# Learned estimates of DFT results for possibly hypothetical materials (not calculations)

formula  space group  functional  result
HVO3  Pnma  ML-DFT-r2SCAN  hole effective mass 4.2 mₑ
C14H21N3OSe  P-1  ML-r2SCAN+rVV10  hole effective mass 9.5 mₑ
Mg(BrO3)2·4H2O  P21/c  ML-r2SCAN+rVV10  hole effective mass 10.1 mₑ
Hf2Mg3In3As3S7  R3m  ML-HSE06 with spin-orbit coupling where it matters, averaged at 300 K, over all directions  average hole effective mass (HSE06) 0.44 mₑ
MgSe  P42/mnm  ML-r2SCAN+rVV10  hole effective mass 1.45 mₑ
Ba2Sr2As2Se  Aea2  ML-r2SCAN+rVV10  hole effective mass 0.59 mₑ
CsRb2SrBr5  Immm  ML-r2SCAN+rVV10  hole effective mass 2.93 mₑ
DyAlSi2As2O10  C2  ML-DFT-r2SCAN  hole effective mass 5.2 mₑ
SrCa2Se3  P-3m1  ML-DFT-r2SCAN  hole effective mass 0.74 mₑ
BiFe3O6  P63/mcm  ML-r2SCAN+U  hole effective mass 1.20 mₑ
SrRaCdCl6  P-31c  ML-r2SCAN+rVV10  hole effective mass 7.2 mₑ
ErPS4  I41/acd  ML-DFT-r2SCAN  hole effective mass 1.71 mₑ
C10H12TiN2O8S2  P21/c  ML-r2SCAN+rVV10  hole effective mass 5.6 mₑ
C14H18O12S2Zn  P-1  ML-r2SCAN+rVV10  hole effective mass 6.4 mₑ
Er3B5O12  Pmna  ML-DFT-r2SCAN  hole effective mass 6.8 mₑ
K5Eu2PuBr8Cl4  P21  ML-r2SCAN+rVV10  hole effective mass 48 mₑ
LiGa(NH2)4  P21/c  ML-r2SCAN+rVV10  hole effective mass 6.3 mₑ
K2YTmCr4O16  P-1  ML-DFT-r2SCAN  hole effective mass 12.5 mₑ
KMn(SeO4)2  P-1  ML-DFT-r2SCAN  hole effective mass 9.4 mₑ
K7(Te2)6Cl  R-3  ML-DFT-r2SCAN  hole effective mass 2.06 mₑ
FrNbOBr4  C2  ML-r2SCAN+rVV10  hole effective mass 2.44 mₑ
Y3CoO6  Cmc21  ML-r2SCAN+U  hole effective mass 7.6 mₑ
Sr3SeTe2  P-3m1  ML-r2SCAN+rVV10  hole effective mass 0.70 mₑ
Ba3Sc3VB3Se13  C2  ML-DFT-r2SCAN  hole effective mass 8.3 mₑ
Al2CdN2O8  Pmn21  ML-DFT-r2SCAN  hole effective mass 6.0 mₑ
C35H38S5  P1  ML-r2SCAN+rVV10  hole effective mass 10.2 mₑ
SrSi10Ge4H6  P-42m  ML-DFT-r2SCAN  hole effective mass 0.51 mₑ
HfCl4  Cmmm  ML-r2SCAN+rVV10  hole effective mass 1.84 mₑ
glaserite-type K3YbV2O8  -  ML-DFT-r2SCAN  hole effective mass 11.5 mₑ
C8H12Cl2N4Se2  P42/mnm  ML-r2SCAN+rVV10  hole effective mass 4.4 mₑ
Be2Si8C9  P-4m2  ML-DFT-r2SCAN  hole effective mass 0.72 mₑ
SrGa2MoO7  R32  ML-DFT-r2SCAN  hole effective mass 5.4 mₑ